Estimates for ideal, clean interfaces

At the ML-estimated r2SCAN+rVV10 level, radium(110)/lead telluride (110) (remark: this method failed a lab check: work of separation) shows an ideal work of separation (W_sep) of 0.81 J/m².

At the ML-estimated r2SCAN+rVV10 level, Co2MnGe(110)/lanthanum tantalate (100) (remark: this method failed a lab check: work of separation) shows an ideal work of separation (W_sep) of 1.31 J/m².

According to ML-estimated r2SCAN+rVV10, dinickel germanide (100)/technetium(0001) has an ideal work of separation (W_sep) of 3.71 J/m².

At the ML-estimated r2SCAN+rVV10 level, copper(100)/hafnium digermanide (021) shows an ideal work of separation (W_sep) of 2.54 J/m².

According to ML-estimated r2SCAN+rVV10, Pmmn CuTe(001) on R-3c Al2O3(0001) (remark: this method failed a lab check: work of separation) has an ideal work of separation (W_sep) of 0.35 J/m².

At the ML-estimated r2SCAN+rVV10 level, BaMoO3(110)/Zr5Ge3(10-10) shows an ideal work of separation (W_sep) of 2.75 J/m².

According to ML-estimated r2SCAN+rVV10, Ir(001) on N-ended Ti3AlN(001) (antiperovskite structure) (remark: this method has passed no lab check, and failed one on pairs that react) has a separation work of 5.05 J/m².

According to ML-estimated r2SCAN+rVV10, Im-3m Ta(110) on Fm-3m LuS(100) has an ideal work of separation (W_sep) of 2.43 J/m².

At the ML-estimated r2SCAN+rVV10 level, Cmcm TaB(010) on P-421m BaS3(101) (remark: this method failed a lab check: work of separation) shows an ideal work of separation (W_sep) of 3.09 J/m².

At the ML-estimated r2SCAN+rVV10 level, silver(111)/potassium sulfide (111) (remark: this method failed a lab check: work of separation) shows an ideal work of separation (W_sep) of 0.36 J/m².

According to ML-estimated r2SCAN+rVV10, iridium oxide (100)/zinc(0001) has an ideal work of separation (W_sep) of 2.42 J/m².

According to ML-estimated r2SCAN+rVV10, Fm-3m Cu(111) on P63/mmc Ta2AlC(0001) has an ideal work of separation (W_sep) of 4.55 J/m².

At the ML-estimated r2SCAN+rVV10 level, P63/mcm Sc5Si3(0001) on P-3m1 Ge2As2Te5(0001) (remark: this method failed a lab check: work of separation) shows an ideal work of separation (W_sep) of 2.44 J/m².

According to ML-estimated r2SCAN+rVV10, C2/m TaTe2(20-1) on Pm-3m CuAu3(111) has an ideal work of separation (W_sep) of 0.92 J/m².

At the ML-estimated r2SCAN+rVV10 level, a beryllium(0001)/strontium orthotitanate (001) (K2NiF4 structure) stack (remark: this method failed a lab check: a work of adhesion's change between two substrates) shows a separation work of 1.12 J/m².

At the ML-estimated r2SCAN+rVV10 level, iridium oxide (100)/lithium antimonide (100) (remark: this method failed a lab check: work of separation) shows an ideal work of separation (W_sep) of 3.11 J/m².

At the ML-estimated r2SCAN+rVV10 level, Pm-3m FeRh(100) on P3121 Te(10-10) (remark: this method failed a lab check: work of separation) shows an ideal work of separation (W_sep) of 2.55 J/m².

At the ML-estimated r2SCAN+rVV10 level, a nickel monoaluminide (110)/C-ended ditungsten carbide (110) (ζ-Fe2N structure) stack (remark: this method has passed no lab check, and failed one on pairs that react) shows a separation work of 2.6 J/m².

According to ML-estimated r2SCAN+rVV10, P-4m2 InGaAs2(112) [zincblende (110)] on R-3m LiCoO2(10-14) has an ideal work of separation (W_sep) of 0.93 J/m².

At the ML-estimated r2SCAN+rVV10 level, I4/mcm Hf2Ge(112) on P-31c Ti6O(10-10) shows an ideal work of separation (W_sep) of 4.28 J/m².

At the ML-estimated r2SCAN+rVV10 level, a rhenium(0001)/Al-ended Ta2AlC(0001) (211 MAX structure) stack (remark: this method has passed no lab check, and failed one on pairs that react) shows a separation work of 4.29 J/m².

According to ML-estimated r2SCAN+rVV10, erbium(10-10)/dizirconium silicide (211) has an ideal work of separation (W_sep) of 2.74 J/m².

According to ML-estimated r2SCAN+rVV10, Ti5Si4(101)/Ti9Se2(010) has an ideal work of separation (W_sep) of 2.92 J/m².

According to ML-estimated r2SCAN+rVV10, bismuth oxyselenide (103)/rubidium telluride (110) has an ideal work of separation (W_sep) of 0.51 J/m².